Estimates, from a fitted model

Zr2Li2CsF11 is characterized by a room-temperature ML-estimated mean atomic volume of 13.70 Å³.

CsAsH3O3F is characterized by a room-temperature ML-estimated mean atomic volume of 15.44 Å³.

YbBa3Sb2O9 is characterized by a room-temperature ML-estimated mean atomic volume of 14.35 Å³.

FeP0.99Sb0.01 (Pnma) is characterized by a room-temperature ML-estimated mean atomic volume of 11.93 Å³.